ML-r2SCAN predicts that ZrIr$_3$ in Pm$\bar{3}$m has an interband ε2 (1.25 eV) of 38.4. ML-r2SCAN gives Sr$_2$Ti$_4$Mg$_3$Ga in P$\bar{4}$m2 an interband ε2 (1.25 eV) of 29.3. ML-r2SCAN gives Rh$_2$AgAu$_6$ in C2/m an interband ε2 (1.25 eV) of 35.8. ML-r2SCAN gives La2GaPPd14Pt in Cm an interband ε2 (1.25 eV) of 32.3.